# A fitted model's guesses (not simulated directly)

* P-4m2 InGaAs2(100) [zincblende (110)] on P63mc CdSe(10-10): ML-r²SCAN+rVV10 with HSE06 band edges valence offset (film less substrate) 0.93 eV
* monoclinic BiScO3(010) grown on tetragonal MgF2(100): ML-r²SCAN+rVV10 with HSE06 band edges valence offset (film less substrate) 3.48 eV
* tetragonal Ba3In2O6(001) grown on cubic LaAlO3(110): ML-r²SCAN+rVV10 with HSE06 band edges valence offset (film less substrate) 0.88 eV
* trigonal Hf2N2S(01-11) grown on monoclinic Nb2O5(100): ML-r²SCAN+rVV10 with HSE06 band edges valence offset (film less substrate) 2.92 eV
* P3121 GeO2(01-11) on F-43m CdS(110): ML-r²SCAN+rVV10 with HSE06 band edges valence offset (film less substrate) -2.21 eV
* hexagonal GdInO3(10-10) grown on trigonal BaMg2Sb2(0001): ML-r²SCAN+rVV10 with HSE06 band edges (remark: 4f levels left out) valence offset (film less substrate) -3.04 eV
* orthorhombic LaYO3(100) grown on rhombohedral Ba3V2O8(01-12): ML-r²SCAN+rVV10 with HSE06 band edges valence offset (film less substrate) 0.98 eV
* tetragonal Bi2O2Se(101) grown on monoclinic As2Te3(001): ML-r²SCAN+rVV10 with HSE06 band edges valence offset (film less substrate) -0.54 eV
* cubic LiI(110) grown on TiO2(101) [I41/amd]: ML-r²SCAN+rVV10 with HSE06 band edges valence offset (film less substrate) 2.41 eV
* P-4m2 Si3Ge(112) [diamond structure (110)] on P21/c Pb2O3(10-1): ML-r²SCAN+rVV10 with HSE06 band edges valence offset (film less substrate) 1.24 eV
* P63/mmc InSe(0001) on 6H SiC(10-10): ML-r²SCAN+rVV10 with HSE06 band edges valence offset (film less substrate) 0.81 eV
* P-4m2 InGaSb2(001) [zincblende (100)] on Fdd2 Ba3P4(010): ML-r²SCAN+rVV10 with HSE06 band edges valence offset (film less substrate) 0.59 eV
* Ia-3 Sc2O3(110) on Fm-3m Rb2S(111): ML-r²SCAN+rVV10 with HSE06 band edges valence offset (film less substrate) -1.35 eV
* cubic LaAlO3(100) grown on tetragonal Ba2TiSi2O8(100): ML-r²SCAN+rVV10 with HSE06 band edges valence offset (film less substrate) 1.24 eV
* monoclinic As2Se3(010) grown on cubic PbS(100): ML-r²SCAN+rVV10 with HSE06 band edges valence offset (film less substrate) -1.18 eV
* C2/m SrBi2O4(100) on Pnma GdAlO3(100): ML-r²SCAN+rVV10 with HSE06 band edges (remark: 4f levels left out) valence offset (film less substrate) 1.46 eV
* trigonal CaMg2N2(0001) grown on cubic Th3P4(100): ML-r²SCAN+rVV10 with HSE06 band edges valence offset (film less substrate) -0.71 eV
* cubic Li3Sb(100) grown on orthorhombic Ta3N5(001): ML-r²SCAN+rVV10 with HSE06 band edges valence offset (film less substrate) 2.23 eV
* rhombohedral Al2O3(0001) grown on cubic Gd2O3(110): ML-r²SCAN+rVV10 with HSE06 band edges (remark: 4f levels left out) valence offset (film less substrate) -0.75 eV
* cubic AlP(110) grown on rhombohedral InSe(0001): ML-r²SCAN+rVV10 with HSE06 band edges valence offset (film less substrate) -0.50 eV
* cubic CuBr(110) grown on cubic ZnS(110): ML-r²SCAN+rVV10 with HSE06 band edges valence offset (film less substrate) 1.01 eV
* cubic MgO(100) grown on orthorhombic FeAs2(001): ML-r²SCAN+rVV10 with HSE06 band edges valence offset (film less substrate) -2.39 eV
* cubic Lu2Sn2O7(110) grown on cubic SrO(100): ML-r²SCAN+rVV10 with HSE06 band edges valence offset (film less substrate) -0.91 eV
* monoclinic XeF4(11-1) grown on cubic HfO2(111), fit 2: ML-r²SCAN+rVV10 with HSE06 band edges valence offset (film less substrate) -1.13 eV
* cubic Cu3TaTe4(110) grown on cubic MgAl2O4(110): ML-r²SCAN+rVV10 with HSE06 band edges valence offset (film less substrate) 3.41 eV
* hexagonal SrAs(10-10) grown on monoclinic NdS2(011): ML-r²SCAN+rVV10 with HSE06 band edges (remark: 4f levels left out) valence offset (film less substrate) 0.62 eV
* rhombohedral GeSb2Te4(0001) grown on cubic La2Zr2O7(110): ML-r²SCAN+rVV10 with HSE06 band edges valence offset (film less substrate) 1.99 eV
* orthorhombic Sr2PdO3(001) grown on cubic C(110): ML-r²SCAN+rVV10 with HSE06 band edges valence offset (film less substrate) 1.00 eV
* cubic SiGe(110) grown on rhombohedral SbI3(10-11): ML-r²SCAN+rVV10 with HSE06 band edges valence offset (film less substrate) 1.30 eV
* cubic BeS(110) grown on cubic InP(100): ML-r²SCAN+rVV10 with HSE06 band edges valence offset (film less substrate) -1.67 eV
* cubic TmNiSb(110) grown on hexagonal MoTe2(0001), fit 2: ML-r²SCAN+rVV10 with HSE06 band edges (remark: 4f levels left out) valence offset (film less substrate) 0.80 eV
* hexagonal YInO3(11-20) grown on monoclinic MgV2O6(001): ML-r²SCAN+rVV10 with HSE06 band edges valence offset (film less substrate) 0.33 eV